tetragonal F5 H4 Ir2 S4 Tl2 in P-4; ML-DFT-HSE06; predicted band-gap energy 1.55 eV
tetragonal Ag1 Au2 Si1 in I4/mmm; ML-DFT-HSE06; predicted band-gap energy 0.00 eV
C11H20Cl3NO3 in P21; ML-DFT-HSE06; predicted band-gap energy 5.93 eV
orthorhombic As1 O5 Rb1 in P2₁2₁2₁; ML-DFT-HSE06; predicted band-gap energy 4.49 eV
HgTcBr4 in P-1; ML-DFT-HSE06; predicted band-gap energy 1.88 eV
cubic Ag6 Cl1 In1 O8 in Fm-3m; ML-DFT-HSE06; predicted band-gap energy 0.00 eV
monoclinic strontium scandium oxide (SrSc₂O₄) in C2; ML-DFT-HSE06; predicted band-gap energy 5.15 eV
Sc2Te5 in Cmcm; ML-DFT-HSE06; predicted band-gap energy 0.00 eV
KZnAlS3 in Cc; ML-HSE06+D3; predicted band-gap energy 4.17 eV
monoclinic cesium magnesium fluoride (Cs₂Mg₁₅F₃₂) in C2/m; ML-DFT-HSE06; predicted band-gap energy 8.84 eV
monoclinic zirconium oxide (Zr₃O₇) in C2/m; ML-DFT-HSE06; predicted band-gap energy 4.43 eV
orthorhombic Mg-Au-Sn compound Mg₄AuSn₂ in Cmmm; ML-DFT-HSE06; predicted band-gap energy 0.00 eV
triclinic Rb4 S7 Sb4 Te1 in P1; ML-G0W0 with spin-orbit coupling; predicted band-gap energy 2.55 eV
monoclinic calcium aluminum niobium oxide (CaAlNbO₅) in C2/c; ML-DFT-HSE06; predicted band-gap energy 4.81 eV
orthorhombic lithium barium sulfide (Li₂BaS₂) in Pnma; ML-DD-RSH-CAM with spin-orbit coupling; predicted band-gap energy 4.24 eV
triclinic lanthanum indium hafnium oxide (La₂In₂Hf₃O₁₂) in P-1; ML-DFT-HSE06; predicted band-gap energy 5.03 eV